To the reader: each result here is what a machine-learned model estimates the named functional would give, not a calculation or measurement. Some random noise has been added.

As for the O_i defect as a nearest neighbour of one vanadium atom in place of a host Ge atom in Ge, the pairing energy (isolated neutral defects minus neutral pair, positive if bound) with surrogate HSE06 comes out at 1.9 eV.
The surrogate HSE06 prediction for the interstitial binding energy (relative to the existing neutral cluster and a distant neutral interstitial, positive if bound) of an extra Co atom between lattice sites attached to a monovacancy with three In substituted in its first shell in Ge is 1.3 eV.
For a defect pair in SiGe, ordered as zinc blende (the real alloy is random) with Zn occupying one Ge site next to one Mn atom in an interstitial position, the pair stabilization energy (energy saved by combining two neutral defects into a neutral complex) expected from surrogate HSE06 is 1.54 eV.
[surrogate HSE06] The stepwise interstitial binding energy for an extra Mn atom between lattice sites bound to a vacant site bordered by two Se in substitutional positions in germanium (remark: all defects neutral) is 2.63 eV.
In the surrogate HSE06 description of substitutional Cd on the Ge site next to substitutional Be on the Ge site in SiGe, ordered as zinc blende (the real alloy is random), the neutral binding energy (referenced to the two isolated neutral defects, positive if pairing is favoured) is 0.7 eV.
Surrogate HSE06 | the Pt_Si substitutional defect paired with P on the Ge sublattice at nearest-neighbour distance in SiGe | neutral-pair binding energy | 1.8 eV
For the pairwise binding energy for one Nb atom in an interstitial position in the first coordination shell of the Cu_i defect in silicon (remark: all defects neutral), the surrogate HSE06 value is 1.3 eV.
For the sequential binding energy (energy with which the preformed neutral cluster holds one further neutral interstitial) for an interstitial Mn atom added to the C3V complex in Si, the surrogate HSE06 value is about 2.9 eV.
In this work, the total binding energy (fully separated minus clustered, neutral charge states throughout) for the vacancy-dopant cluster Sn2As2V in Ge (Fd-3m) at the surrogate HSE06 level is 4.1 eV.
[surrogate HSE06] The interstitial trapping energy (energy before capture minus energy after, neutral charge states throughout) for the Sc interstitial attached to the AlV cluster in silicon is 2.6 eV.
The surrogate HSE06 pairing energy (isolated neutral defects minus neutral pair, positive if bound) for SiGe, ordered as zinc blende (the real alloy is random) with an interstitial S atom sitting right next to Sb occupying one Si site is about 0.9 eV.
Applied to the complex formed when a single Ag interstitial joins the Al3V complex in Ge (Fd-3m) (remark: all defects neutral), surrogate HSE06 gives the incremental interstitial binding energy as 2.8 eV.
This section concerns interstitial Ru trapped by a vacant site bordered by two Ga in substitutional positions in germanium (remark: all defects neutral), whose incremental interstitial binding energy in surrogate HSE06 is 3.61 eV.
Q: What is the surrogate HSE06 defect-pair binding energy (all species neutral, positive for attraction) for an extra Al atom between lattice sites and a vacant Si site on neighbouring sites in SiGe, ordered as zinc blende (the real alloy is random)? A: 4.4 eV.
Within the surrogate HSE06 approximation, the total binding energy for a single Sb2SV defect in germanium (remark: all defects neutral) takes the value about 5.4 eV.
For a system consisting of a single Cl interstitial trapped by a vacant site bordered by three Ge in substitutional positions in Si (Fd-3m), the surrogate HSE06 incremental binding energy (separate cluster and interstitial minus the combined complex, all neutral) is 3.5 eV.
